Approximate values from a learned model (not first-principles results):

We ran ML-DFT-HSE06 on a phosphorus-for-selenium substitution in BaB2Se6 (Cmce) (remark: further charges may be stable) and found that its charge-state transition level (+/0) under the CBM is 1.9 eV.